Crystal  Symmetry  Case  Theory  Remark  Result
In₀.₁₈₇₅Ga₀.₈₁₂₅As₀.₂₅Sb₀.₇₅/Al₀.₅Ga₀.₅As₀.₅Sb₀.₅, strained to Al₀.₇₅Ga₀.₂₅Sb (001)  -  -  ML-HSE06 with spin–orbit coupling  this method failed a lab check  valence band offset ΔEv (positive if lower in Al₀.₅Ga₀.₅As₀.₅Sb₀.₅) 0.26 eV
Pd₆WO₁₅  #11  -  ML-r2SCAN+rVV10  -  ΔHf -0.75 eV atom⁻¹
RbNaCeS3  P-1  -  ML-DFT-r2SCAN  -  electronic dielectric permittivity εel (r2SCAN meta-GGA) 4.92
Na₂ZrF₇  #15  -  ML-DFT-HSE06  -  ε∞ 2.39
RaCr₂S₆  #63  -  ML-r2SCAN+U  -  G-modulus 19.4 GPa
SrLaTe2  P-3m1  -  ML-r2SCAN+rVV10  -  ΔHf -1.88 eV atom⁻¹
LuCuSe2  C2/m  at 300 K  ML-r2SCAN+rVV10  -  lattice thermal conductivity without isotope scattering 2.54 W/(m·K)
1L-h-BN supported on As(0001)  -  -  ML-r2SCAN+rVV10 with HSE06 band edges  this method failed a lab check  electron Schottky barrier 3.28 eV